Task: estimate the ML-r2SCAN + spin-orbit coupling result for Ba<sub>2</sub>FO<sub>3</sub>Y [P1, no. 1].
Answer: spin-splitting parameter α of the valence band 0.1070 eV Å

Task: estimate the ML-r2SCAN + spin-orbit coupling result for As<sub>2</sub>Ra<sub>3</sub>S<sub>8</sub> [R-3m, no. 166].
Answer: spin-splitting parameter α of the valence band 0.0000 eV Å